Surrogate-model predictions

the Pt (111)/S-terminated Ti2SC (0001) interface was studied in ML-estimated r²SCAN+rVV10 (remark: this method has passed no lab check, and failed one on pairs that react), where its work of separation equals 1.88 J/m².